Task: estimate the ML-r²SCAN+rVV10 and r²SCAN result for ZnCl2 (R-3m).
Answer: wavenumber of the most intense infrared band 171 cm⁻¹

Q: What does ML-r²SCAN+rVV10 give for C2Ca2O4 (Pbca)?
A: The estimated ∂E_g/∂(ln V) is 1.32 eV.

Q: What does ML-r2SCAN give for ScPdCu4 (F-43m)?
A: The stiffness coefficient c12 is 112 GPa.

Task: estimate the ML-r²SCAN+rVV10 result for La8ZnBi5 (I-4).
Answer: D(E_F) 0.90 per eV per atom

Task: estimate the ML-r2SCAN result for Ti12AgPbSe4S4 (Cmcm).
Answer: stiffness coefficient c13 76 GPa

Task: estimate the ML-r2SCAN result for RbNa2(IO3)3 (P21/c).
Answer: estimated smallest direct gap including spin–orbit coupling (SOC) 4.07 eV

Q: What does ML-r2SCAN give for VMn2 (Immm)?
A: The Curie–Weiss temperature is -2456 K.

Q: What does ML-r2SCAN give for Sc3Ni2IrAl3 (P-62m)?
A: The figure of merit ρ_0λ is 13.2 ×10⁻¹⁶ Ω m².

Q: What does ML-r2SCAN give for Sc5TiCu6 (Immm)?
A: The J_s is 0.038 T.

Task: estimate the ML-r²SCAN+U shifted to the HSE06 gap result for CAu2MnS6 (C2/c).
Answer: maximum theoretical PV efficiency for a 0.5-micrometer-thick absorber (direct absorption only) 26.8 %

Task: estimate the ML-r2SCAN result for Ti2TaIr3 (Cmmm).
Answer: interband imaginary permittivity ε″ at 0.5 eV 53

Task: estimate the ML-r²SCAN+rVV10 result for GeBaS3 (P-31m) (at 300 K).
Answer: off-diagonal contribution to lattice thermal conductivity in percent 24.3